Surrogate-model predictions

{"compound": "polar orthorhombic HfO2", "system": "Sn-on-Hf substitution directly beside N at a site normally held by O", "method": "ML-predicted HSE06", "binding energy (positive if they attract) (N_O(-1) + Sn_Hf(0) → N_O–Sn_Hf(-1)) [eV]": 0.34}
{"compound": "germanium", "system": "nearest-neighbour pair of an extra Mn atom between lattice sites and substitutional S on the Ge site", "method": "ML-estimated HSE06", "binding energy (attraction positive) for S_Ge(0) + Mn_i(0) → S_Ge–Mn_i(0) [eV]": 1.31}
{"compound": "wurtzite ZnO", "space_group": "P63mc", "system": "N on O's site next to Si on O's site", "method": "ML-predicted HSE06", "E_B (neutral) [eV]": 0.98}
{"compound": "monoclinic Ga2O3", "system": "substitutional Zn on the Ga site and the Ga-on-O substitution on neighbouring sites", "method": "ML-predicted HSE06", "binding energy (positive if they attract) (Ga_O(-1) + Zn_Ga(-1) → Ga_O–Zn_Ga(-2)) [eV]": -0.34}
{"compound": "wurtzite GaN", "system": "Cl substituting for N in the first coordination shell of one Li atom in an interstitial position", "method": "ML-estimated HSE06", "binding energy (positive if they attract) (Cl_N(0) + Li_i(+1) → Cl_N–Li_i(+1)) [eV]": 0.22}
{"compound": "wurtzite AlN", "system": "Ca on the Al sublattice as a nearest neighbour of a single Fe atom replacing Al", "method": "ML-estimated HSE06", "binding energy (Fermi level at the valence band's top) [eV]": 0.03}
{"compound": "4H-SiC", "space_group": "P63mc", "system": "Be on Si's site next to interstitial Ni", "method": "surrogate HSE06", "charge-conserving binding energy for Be_Si(0) + Ni_i(+1) → Be_Si–Ni_i(+1) [eV]": 2.14}
{"compound": "silicon", "system": "nearest-neighbour configuration of interstitial Mn and Sn occupying one Si site", "method": "ML-predicted HSE06", "fixed-charge binding energy for Sn_Si(0) + Mn_i(+1) → Sn_Si–Mn_i(+1) [eV]": 0.17}
{"compound": "crystalline InGaZnO4, with Ga and Zn ordered in rows", "system": "iron in place of one gallium atom next to yttrium in place of one indium atom", "method": "ML-estimated HSE06", "pair binding energy (Fe_Ga(+1) + Y_In(0) → Fe_Ga–Y_In(+1)) [eV]": 0.15}
{"compound": "rutile GeO2", "system": "nearest-neighbour pair of substitutional Lu on the Ge site and one C atom in an interstitial position", "method": "estimated HSE06", "binding energy, neutral complex from neutral partners [eV]": 3.35}
{"compound": "GaSb-I", "system": "nearest-neighbor pair of a K interstitial and Mg at a Ga site", "method": "ML-predicted HSE06", "energy released by the reaction Mg_Ga(-1) + K_i(+1) → Mg_Ga–K_i(0) [eV]": 0.37}
{"compound": "rhombohedral LaAlO3", "space_group": "R-3c", "system": "I on O's site next to Ti on Al's site", "method": "surrogate HSE06", "stabilization energy of the pair in I_O(+1) + Ti_Al(0) + e⁻ → I_O–Ti_Al(0) [eV]": 0.36}
{"compound": "zinc-blende GaAs", "system": "substitutional Cu on the Ga sublattice next to Li in place of one Ga atom", "method": "ML-HSE06", "charge-conserving binding energy for Cu_Ga(0) + Li_Ga(-1) → Cu_Ga–Li_Ga(-1) [eV]": 0.33}
{"compound": "cubic Sc2O3", "system": "nearest-neighbor pair of an extra, interstitial Mn atom and Ba in place of one Sc atom", "method": "estimated HSE06", "binding energy with pair and constituents neutral [eV]": 3.27}
{"compound": "bixbyite In2O3", "system": "nearest-neighbor pair of Zn replacing an In atom and Nb on the In site", "method": "ML-predicted HSE06", "binding energy (positive if they attract) (between neutral defects) [eV]": 2.79}
{"compound": "α-Al2O3", "system": "substitutional Ge on the Al sublattice next to a K_i interstitial", "method": "ML-HSE06", "neutral complex dissociation energy [eV]": 3.67}
{"compound": "MgO", "space_group": "Fm-3m", "system": "complex of Ca on the Mg sublattice and Sc at a site normally held by Mg at nearest-neighbour separation", "method": "ML-HSE06", "binding energy (positive if they attract) (Ca_Mg(0) + Sc_Mg(0) + e⁻ → Ca_Mg–Sc_Mg(-1)) [eV]": 0.13}
{"compound": "fluorite CaF2", "system": "Ga substituting for F and the W-on-Ca substitution side by side", "method": "ML-estimated HSE06", "association energy for Ga_F(+2) + W_Ca(+2) → Ga_F–W_Ca(+4) [eV]": -0.31}
{"compound": "HfZrO4", "space_group": "Pc", "system": "nearest-neighbor pair of substitutional titanium on the hafnium sublattice and substitutional manganese on the hafnium sublattice, an ordered alloy", "method": "surrogate HSE06", "binding energy with pair and constituents neutral [eV]": 0.12}
{"compound": "zinc-blende ZnTe", "system": "single Zn vacancy in the first coordination shell of an extra Fe atom between lattice sites", "method": "ML-HSE06", "binding energy for all-neutral constituents [eV]": 2.05}
{"compound": "monoclinic ZrO2", "space_group": "P21/c", "system": "Y_Zr substitutional defect with a single Te atom replacing O as its nearest neighbour", "method": "ML-predicted HSE06", "complex binding energy with E_F at the host's own trapped hole's level [eV]": 1.12}
{"compound": "α-quartz SiO2", "system": "Br_O-Ga_O complex", "method": "ML-HSE06", "binding energy of the 0 complex [eV]": 2.08}
{"compound": "hexagonal La2O3", "system": "Sr on the La sublattice adjacent to the Li interstitial", "method": "ML-estimated HSE06", "binding energy with pair and constituents neutral [eV]": 4.81}
{"compound": "diamond (C)", "system": "complex of a missing C atom and a Mn_i interstitial", "method": "surrogate HSE06", "binding energy (Fermi level at the valence band's top) [eV]": 4.89}